Estimates, from a fitted model

Columns: ML-estimated E_g [electron volts]; ML-estimated electronic dielectric constant
K2VNaO4: 3.85, 2.78
I5Br0.9F2.1: 1.62, 5.7
EuSi3GeW2O15: 2.87, 3.31
Sr6Ru2N6O: 0.57, 7.1
Li2SiS3: 4.18, 4.12
KTb(TeO3)2: 3.63, 3.59
InGa0.21Al0.79ZnO4: 3.90, 3.49
CrCs3ClO4: 3.14, 2.87
Cs3La3O26Sc4Ti7: 3.63, 4.58
Yb2(MoO4)3: 3.71, 3.67
RbTeFeSe: 0.71, 6.3
Ca4SmGa3IrO12: 2.21, 3.85
K2SrSnS4: 3.19, 4.19
Zn0.08Mg0.92SiO3: 8.04, 2.68
W0.99Ni0.01S2: 2.03, 11.2
I2O7Sn2: 3.23, 4.39